Rough figures, taken from calculations and perturbed at random.

The binding energy (positive if they attract) (Si_Al(+1) + v_Al(-3) → Si_Al–v_Al(-2)) for the Si–vacancy complex (Si(Al)–V(Al)) in B3 AlAs (remark: Si_Al–v_Al can rearrange into a lower defect; v_Al can rearrange into a lower defect), according to approximate r²SCAN, is about 1.04 eV.
In approximate HSE, the binding energy (positive if they attract) (As_Te(-1) + Cl_Te(+1) → As_Te–Cl_Te(0)) associated with the As–Cl complex (As(Te)–Cl(Te)) in cubic CdTe is 0.6 eV.
Turning to a film of TiAl on CdSe(10-10) (remark: this method failed a lab check: a barrier's change between two contacts on one III–V crystal; this method failed a lab check: a barrier's change between two nitrides or other such compounds on Si or Ge), the approximate r2SCAN with HSE06 band edges hole barrier amounts to about 1.36 eV.
Note on the N–Sn complex (N(O)–Sn(Zn)) in wurtzite ZnO: lowest energy found relative to the nearest pair (charge +1, 4.57 Å apart) with approximate r²SCAN is 0.94 eV.
Modelling the S–vacancy complex (S(O)–V(O)) in β-Ga2O3 (C2/m, #12) with approximate HSE, one finds that the metastable transition level below conduction band (+1/0) is 1.8 eV.
The metastable transition level below conduction band (-1/-2) obtained with approximate HSE for the Ta–vacancy complex (Ta(Hf)–V(Hf)) in HfZrO4 (Pc, #7, an ordered alloy) is 3.97 eV.
With exchange and correlation described by approximate r²SCAN, the lowest energy found relative to the nearest pair (charge +3, 3.61 Å apart) for the Ta–vacancy complex (Ta(Zr)–V(O)) in monoclinic ZrO2 (P2_1/c, #14) is 0.0 eV.
Note that the approximate HSE transition level below conduction band (+2/+1) for the F–vacancy complex (F(N)–V(Ga)) in wurtzite GaN is about 2.9 eV.
